These calculated values have been blurred a little, so none is exact

Task: estimate the approximate HSE06 result for a vacancy of C next to interstitial H in 4H-SiC (space group P63mc).
Answer: transition level ε(0/-) measured from the VBM 2.41 eV

Task: estimate the approximate HSE06 result for a Mg–C defect pair (MgAl–CAl) in sapphire (aluminium oxide).
Answer: transition level ε(2+/+) measured from the VBM 0.56 eV

Q: What does approximate HSE06 give for C on N's site next to Mn on Ga's site in wurtzite GaN (space group P63mc)?
A: The transition level ε(+/0) measured from the VBM is 1.67 eV.

Q: What does approximate HSE06 give for a Zr–Ca defect pair (ZrY–CaY) in cubic yttrium(III) oxide?
A: The transition level ε(0/-) measured from the VBM is 5.13 eV.